Compound  Space group  Case  Method  Remark  Result
triclinic B₁₄AsPO₂₄  No. 2  -  ML-r2SCAN  -  shear modulus G 13 GPa
tetragonal BaSr₇Sn₄O₁₆  No. 139  -  ML-r²SCAN+U  -  electron effective mass 0.4 m_0
amorphous Si60Al27Y13 oxide  -  -  ML-r²SCAN+rVV10  a learned potential made the glass  formation energy relative to the pure elements -3.1 eV atom⁻¹
orthorhombic RbSrPO₄  No. 62  -  ML-r2SCAN  -  high-frequency dielectric constant ε∞ 2.7
yellow TlI(010) covered by layered LiNbO₂(0001)  -  -  ML-r²SCAN+rVV10  this method failed a lab check  ideal work of separation 0.7 J m-2
Mo₂N/SiGe(110) contact  -  -  ML-r2SCAN  -  specific interfacial energy 1.1 J m-2
cubic ZrIr(100) slab  No. 225  -  ML-r2SCAN  -  E_ads of CH₃ (r2SCAN) 0.2 eV
orthorhombic NiSi₃P₄(010) slab  No. 26  -  an ML model of the study of adsorption in HSE06+D4 (starting from r²SCAN's structures)  -  oxygen adsorption energy E_ads at the HSE06-D4 level 0.4 eV
monoclinic MnPS₃(001)/monoclinic Ag₂SiS₃(001) junction  -  -  ML-r²SCAN+rVV10 with HSE06 band edges  -  barrier height for holes going from the film to the substrate -1.0 eV
Bi2FeGaO6  Amm2  -  ML-r2SCAN  without LO-TO splitting  highest-frequency Γ mode without LO–TO splitting 698 1/cm
amorphous La46Zr41Al13 oxynitride with 27% N  -  -  ML-r²SCAN+rVV10  a learned potential made the glass  mass density ρm 5.6 g/cm3
trigonal InGaTeS  No. 164  -  ML-r²SCAN+rVV10  -  shear modulus G 16 GPa
triclinic Gd₂B₄O₉  No. 2  -  ML-r²SCAN and HSE06  -  high-frequency dielectric constant ε∞ 3.3
K0.5Ag0.5TaO3/PbTi0.5Ge0.5O3 on Sr0.5Pb0.5SnO3(001)  -  -  an ML model of a dielectric-dependent hybrid + SOC  this method failed a lab check  barrier height for electrons going from the first layer to the second layer 0.2 eV
monoclinic Ti₂Zn₆GeO₁₂  No. 7  -  ML-r2SCAN  without LO-TO splitting  highest-frequency Γ mode without LO–TO splitting 778 1/cm
a-B₀.₇Dy₀.₃O₁.₅–SiGe interface  -  -  ML-r²SCAN with hybrid band edges  a learned potential made the glass; this method failed a lab check; 4f levels left out  barrier height for electrons going from the semiconductor to the insulator 3.1 eV
TaGe2 on InAlAs2(110)  -  -  ML-r2SCAN  -  specific interfacial energy 1.2 J m-2
trigonal Ca₂CdO₃  No. 164  for T = 300 K  ML-r2SCAN  -  κ_lat without phonon-isotope scattering 8 W/m-K
orthorhombic Ba₃Ir₂Ga₃  No. 63  -  ML-r2SCAN  -  shear modulus G 15 GPa
cubic ScZnCuIn  No. 216  -  ML-r2SCAN  -  K0 97 GPa
LiMg2GaTe4  I-42m  -  ML-r²SCAN+rVV10  -  estimated band gap 2.3 eV
orthorhombic AlTlV₁₂SbAs₃  No. 38  -  ML-r2SCAN  -  formation enthalpy -0.3 eV atom⁻¹
melt-quenched amorphous Bi₀.₇₂Zr₀.₂₈OxNy (N/(N+O) = 0.16)  -  -  ML-r²SCAN+rVV10  a learned potential made the glass  E-modulus 62 GPa
monoclinic Rb₂H₂SeS  No. 11  -  ML-HSE06  -  high-frequency dielectric constant ε∞ 2.8
rhombohedral Zr₆OV₃(11-20) slab  No. 146  -  ML-r2SCAN  -  surface energy 1.9 J m-2
melt-quenched amorphous TiO₂-SiO₂-Al₂O₃ (39.3 mol% SiO₂ and 15.6 mol% Al₂O₃, balance TiO₂)  -  -  ML-r²SCAN+rVV10  a learned potential made the glass  mass density ρm 3.0 g/cm3
Ba3Sr2CaTi8Pb2O24  Pmm2  -  ML-r2SCAN  -  ion-clamped dielectric constant (r²SCAN) 5.6
tetragonal ordered AlSb₀.₅As₀.₅  No. 122  -  ML-r2SCAN  -  ion-clamped dielectric constant (r²SCAN) 9
tetragonal KNaO  No. 129  Vac_O  ML-r²SCAN with HSE06 band edges  further charges may be stable  transition level ε(+1/0) measured from the VBM 3.0 eV
NaCu2AsSe4  I-42m  -  ML-r²SCAN+rVV10  -  electron effective mass 0.3 m_0
CaTiCBr2  P3m1  -  ML-r2SCAN  -  formation enthalpy -1.3 eV atom⁻¹
trigonal NaAuHfO₃  No. 164  -  ML-HSE06  -  estimated band gap 3.2 eV